Estimated by a model fitted to DFT

A complex of an extra H atom between lattice sites and substitutional Be on the Ga site at nearest-neighbour separation in wurtzite GaN was studied in surrogate HSE06, where its energy lowering upon pairing, Be_Ga(-1) + H_i(+1) → Be_Ga–H_i(0) equals 1.64 eV.
Within estimated HSE06, Ge on La's site next to P on O's site in hexagonal La2O3 in P-3m1 is found to have an association energy for Ge_La(+1) + P_O(+7) → Ge_La–P_O(+8) of 0.58 eV.
Within ML-predicted r2SCAN, the 0 state of Ni_Zn + V_Zn complex in ZnS (zinc-blende) is found to have an energy barrier for diffusion (excluding formation) of 1.58 eV.
Within ML-HSE06, W on the Hf sublattice immediately neighbouring one Ni atom in an interstitial position in monoclinic HfO2 (remark: shallow levels aren't counted) is found to have a thermodynamic +2/+1 level above the valence band of 2.97 eV.
Fe replacing a Si atom paired with P replacing a Si atom in alpha-quartz SiO2 was studied in surrogate HSE06, where its association energy for Fe_Si(0) + P_Si(+1) → Fe_Si–P_Si(+1) equals 0.31 eV.
Within ML-predicted r2SCAN, Nb on interstitial sites [0] in SiC in P63mc (4H) is found to have a migration barrier of 2.11 eV.
Within ML-estimated HSE06, the Mg_Si substitutional defect next to F at an interstitial site in zircon, ZrSiO4 is found to have a fixed-charge binding energy (q = 0) of 1.65 eV.
Within ML-HSE06, one P atom in place of a host C atom next to interstitial Be in C in Fd-3m (remark: shallow levels aren't counted) is found to have a location of ε(-1/-2) above the valence band edge of 5.29 eV.
The W_Hf-Cu_i complex in Hf0.5Zr0.5O2 in hafnia's polar orthorhombic form, with Hf and Zr in alternate (001) planes was studied in ML-estimated HSE06 (remark: shallow levels aren't counted), where its ε(0/-1) above the valence band maximum equals 4.68 eV.
Within ML-HSE06, the Al vacancy immediately neighbouring one Ag atom in place of a host Al atom in wurtzite AlN is found to have a binding energy (Fermi level at mid-gap) of -0.6 eV.
Substitutional B on the Zn sublattice next to a Sn atom occupying a Zn site in wurtzite ZnO was studied in estimated HSE06, where its binding energy of the complex formed via B_Zn(+1) + Sn_Zn(+1) + e⁻ → B_Zn–Sn_Zn(+1) equals 0.43 eV.
Ta on Zr's site next to interstitial Fe in monoclinic ZrO2 was studied in surrogate HSE06 (remark: shallow levels aren't counted), where its +4/+3 level relative to the VBM equals 1.41 eV.
The nearest-neighbour pair of Ca substituting for Ga and a single N interstitial in β-Ga2O3 was studied in estimated HSE06 (remark: shallow levels aren't counted), where its ε(+1/0) above the valence band maximum equals 1.78 eV.
Within surrogate HSE06, Fe in place of one Ga atom next to Li in place of one Ga atom in zinc-blende GaAs is found to have a pair binding energy at total charge -3 of -0.61 eV.
Within ML-HSE06, Ga on the Al site paired with substitutional La on the Al sublattice in α-Al2O3 (remark: shallow levels aren't counted) is found to have a position of the +1/0 level above the VBM of 0.87 eV.
Within ML-HSE06, a complex of the Ti vacancy and one Li atom in an interstitial position at nearest-neighbour separation in anatase TiO2 is found to have a neutral binding energy of 2.5 eV.